Estimated by a model fitted to DFT

CsCl-type TiRe(110)/hexagonal Ti(10-10) by surrogate r2SCAN+rVV10 -> interface separation energy 5.22 J/m2
Fd-3m LaRh2(111) on I4/mmm Ca4Sb2O(001) by surrogate r2SCAN+rVV10 (remark: this method failed a lab check: work of separation) -> interface separation energy 1.53 J/m2